Estimated by a model fitted to DFT

estimated r2SCAN+rVV10 run on Hf3Te2(001) deposited on Cu(100) finished: work of separation (WoS) = 1.06 J m-2
estimated r2SCAN+rVV10 run on Pm(0001) deposited on Ge2Sb2Te5(0001) (remark: this method failed a lab check: work of separation) finished: work of separation (WoS) = 1.9 J m-2
estimated r2SCAN+rVV10 run on KDyS2(10-14) deposited on GaSb(110) finished: work of separation (WoS) = 0.43 J m-2
estimated r2SCAN+rVV10 run on LaNi2(110) deposited on fcc Co(110) finished: work of separation (WoS) = 3.97 J m-2
estimated r2SCAN+rVV10 run on Pd(111) on Si-ended Ti3SiC2(0001) (312 MAX structure) (remark: this method has passed no lab check, and failed one on pairs that react) finished: interfacial cleavage energy = 4.72 J m-2
estimated r2SCAN+rVV10 run on NiAl(110) deposited on InI(001) (remark: this method failed a lab check: work of separation) finished: work of separation (WoS) = 0.68 J m-2
estimated r2SCAN+rVV10 run on Mg2Si(111) deposited on RbSmSe2(0001) finished: work of separation (WoS) = 0.24 J m-2
estimated r2SCAN+rVV10 run on TiSe(10-10) deposited on NbGa3(112) finished: work of separation (WoS) = 1.47 J m-2
estimated r2SCAN+rVV10 run on P4/mmm MnPt(110) on P63/mmc MoTe2(0001) (remark: this method failed a lab check: work of separation) finished: work of separation (WoS) = 1.05 J m-2
estimated r2SCAN+rVV10 run on Hf(10-10) deposited on ZnO2H2(001) (remark: this method failed a lab check: work of separation) finished: work of separation (WoS) = 2.81 J m-2
estimated r2SCAN+rVV10 run on TiGe2(010) deposited on MoSi2(101) finished: work of separation (WoS) = 2.58 J m-2
estimated r2SCAN+rVV10 run on Fd-3m HfMo2(110) on Cc Cu2GeS3(010) (remark: this method failed a lab check: work of separation) finished: work of separation (WoS) = 3.63 J m-2